# Estimates from a network trained on simulations for possibly hypothetical materials

Calculations on Ta4In3Al (P4/mmm) with ML-r²SCAN yield a shear modulus of 63 GPa.